Rough figures, taken from calculations and perturbed at random

formula, symmetry, system, theory, remark, result
monoclinic ZrO2, -, Cl on O's site next to interstitial H, approximate HSE06, -, binding energy (positive if they attract) (Cl_O(+1) + H_i(+1) → Cl_O–H_i(+2)) -0.21 eV
hexagonal La2O3, -, Hf occupying one La site immediately neighbouring substitutional Zr on the La site, approximate HSE06, a level of Hf_La(0) may be missing; a level of Zr_La(0) may be missing, binding energy for all-neutral constituents 0.37 eV
beta-Ga2O3, C2/m, missing Ga atom beside substitutional Zn on the Ga sublattice, approximate HSE06, Zn_Ga–v_Ga(-3) may not be converged; Zn_Ga–v_Ga can rearrange into a lower defect; the host may rearrange around v_Ga(-2); v_Ga can rearrange into a lower defect, equilibrium binding energy at mid-gap -0.23 eV
2H-AlN, -, C on the N sublattice and one Li atom in place of a host Al atom on neighbouring sites, approximate HSE06, C_N–Li_Al(+2) has rearranged away from the named sites; C_N–Li_Al can rearrange into a lower defect, binding energy for C_N(+1) + Li_Al(+1) → C_N–Li_Al(+2) 4.22 eV